ML estimates for materials that may not exist

Q: What does ML-r2SCAN with HSE06's shift give for amorphous Y63Hf28Ta9 oxide (remark: a learned potential made the glass; this method failed a lab check)?
A: The estimated Tauc gap is 5.22 eV.

Task: estimate the ML-r2SCAN with HSE06 band edges result for a TiFe contact on c-BN(110) (remark: this method failed a lab check).
Answer: electron barrier 3.11 eV